{"formula": "tetragonal CaTm2Ru2", "sg": "I4/mmm", "xc": "ML-DFT (r2SCAN)", "L* (CIELAB colour)": 74.5}
{"formula": "cubic Cr3MnBe", "sg": "Pm-3m", "xc": "ML-DFT (r2SCAN)", "interband imaginary permittivity ε″ at 2 eV": 21.5}
{"formula": "monoclinic KF2", "sg": "P2_1/m", "xc": "ML-r2SCAN+rVV10", "volume [Å³/atom]": 16.9}
{"formula": "rhombohedral ordered Ba1.5Sr0.5TaF9", "sg": "R3m", "xc": "ML-r2SCAN shifted to the HSE06 gap", "refractive index at 589 nm for light polarized along c": 1.56}
{"formula": "rhombohedral CsZn2(AlO3)Br2", "sg": "R32", "xc": "ML-r2SCAN shifted to the HSE06 gap", "real part of the complex refractive index at 589 nm": 1.65}
{"formula": "monoclinic SmTaON2Cl2", "sg": "C2", "xc": "ML-r2SCAN+rVV10", "E_coh (SOC) [eV/atom]": 5.95}
{"formula": "tetragonal Nb2TiRh9", "sg": "P4/mmm", "xc": "ML-DFT (r2SCAN)", "real part of the dielectric constant at a wavelength of 633 nm": 9.1}
{"formula": "hexagonal Th3Mg3RhZn2", "sg": "P-62m", "xc": "ML-DFT (r2SCAN)", "R at λ = 650 nm [%]": 66.0}
{"formula": "LaCo2Zn5", "sg": "Immm", "xc": "ML-DFT (r2SCAN)", "density of states at the Fermi level [per eV per atom]": 0.458}
{"formula": "Sc3Sn2Ir", "sg": "P4/mmm", "xc": "ML-DFT (r2SCAN)", "bulk modulus under hydrostatic loading [GPa]": 88}
{"formula": "tetragonal MgPd2Sb", "sg": "P4/mmm", "xc": "ML-DFT (r2SCAN)", "product of resistivity and mean free path [×10⁻¹⁶ Ω m²]": 11.8}
{"formula": "cubic Y3Al10In3O24", "sg": "Ia-3d", "xc": "ML-DFT (r2SCAN)", "average phonon frequency [1/cm]": 434}
{"formula": "NaZnAs", "sg": "P4/nmm", "xc": "ML-DFT (r2SCAN)", "effective mass of the hole polaron [m_e]": 0.62}
{"formula": "orthorhombic CuNbO3(CO2)", "sg": "Cmc2_1", "xc": "ML-r2SCAN+rVV10 shifted to the HSE06 gap", "V-number": 8.2}
{"formula": "tetragonal PdAl2", "sg": "I4/mcm", "case": "neutral aluminum-site vacancy, μ_Al at the Al-rich limit", "xc": "ML-DFT (r2SCAN)", "total magnetic moment change ΔM [μB]": 0.00}
{"formula": "Rb2LiVI6", "sg": "C2/m", "xc": "ML-r2SCAN+U+rVV10 shifted to the HSE06 gap", "ideal PCE at 0.5 μm absorber thickness (direct transitions only) [%]": 23.2}
{"formula": "amorphous Si68B19Ge9Li4 oxide", "xc": "ML-r2SCAN+rVV10", "remark": "a learned potential made the glass", "average coordination number of the cations": 3.79}
{"formula": "triclinic NiZnTi2O6", "sg": "P-1", "xc": "ML-DFT (r2SCAN)", "stiffness coefficient c13 [GPa]": 121}
{"formula": "BaPt2InGe", "sg": "P4/nmm", "xc": "ML-DFT (r2SCAN)", "DOS(E_F) (with SOC) [per eV per atom]": 0.604}
{"formula": "orthorhombic LaSnIn2", "sg": "Cmcm", "xc": "ML-DFT (r2SCAN)", "percentage of solar radiation absorbed by an opaque slab [%]": 34.9}
{"formula": "trigonal AgRhSe2", "sg": "P3m1", "xc": "ML-r2SCAN+rVV10", "cohesion energy [eV/atom]": 3.90}
{"formula": "amorphous Fe66B19Ga15", "xc": "ML-DFT (r2SCAN)", "remark": "a learned potential made the glass", "mean coordination": 12.0}
{"formula": "orthorhombic In3AsS2", "sg": "Immm", "xc": "ML-r2SCAN+rVV10", "total magnetic moment per atom [μB/atom]": 0.000}
{"formula": "monoclinic Ni2GeS3", "sg": "Cc", "xc": "ML-DFT (r2SCAN)", "Ranganathan–Ostoja-Starzewski anisotropy index": 1.03}